compound & theory & remark & electron barrier [eV] \\
\hline
Zr$_2$Si/ZnO(10-10) Schottky contact & ML-r2SCAN with HSE06 band edges & this method failed a lab check & -0.2 \\
Ti$_3$Pt$_5$/Si(001) Schottky contact & ML-r2SCAN with HSE06 band edges & this method failed a lab check & 0.6 \\
ZrVSi/4H-SiC(000-1) Schottky contact & ML-r2SCAN with HSE06 band edges & this method failed a lab check & 2.0 \\
YCu$_5$/SiGe(110) Schottky contact & ML-r2SCAN with HSE06 band edges & this method failed a lab check & 0.6 \\
NiSb on c-BN(110) & ML-r2SCAN with HSE06 band edges & this method failed a lab check & 2.8 \\
Au$_3$Cu/AlSb(001) Schottky contact & ML-r2SCAN with HSE06 band edges & this method failed a lab check & 1.0 \\
CoAl/Ga$_2$AsP(001) Schottky contact & ML-r2SCAN with HSE06 band edges & this method failed a lab check & 1.0 \\
VNi$_2$/F-terminated diamond(001) Schottky contact & ML-r2SCAN with HSE06 band edges & this method failed a lab check & 1.1 \\
ZrN/CdZnTe$_2$(110) Schottky contact & ML-r2SCAN with HSE06 band edges & this method failed a lab check & 0.6 \\
ScGa$_3$/InGaAs$_2$(001) Schottky contact & ML-r2SCAN with HSE06 band edges & this method failed a lab check & -0.3 \\
LaSn$_3$/CdTe(001) Schottky contact & ML-r2SCAN with HSE06 band edges & this method failed a lab check & 0.0 \\
La$_5$Si$_3$/ZnO(0001) Schottky contact & ML-r2SCAN with HSE06 band edges & this method failed a lab check & -0.5 \\
Ni$_2$P/AlN(10-10) Schottky contact & ML-r2SCAN with HSE06 band edges & this method failed a lab check & 2.6 \\
TiCr2 on N-terminated diamond(001) & ML-r2SCAN with HSE06 band edges & this method failed a lab check & 3.4 \\
CrSi/Si(111) Schottky contact & ML-r2SCAN with HSE06 band edges & this method failed a lab check & 0.5 \\
YIn/c-BN(001) Schottky contact & ML-r2SCAN with HSE06 band edges & this method failed a lab check & 3.4 \\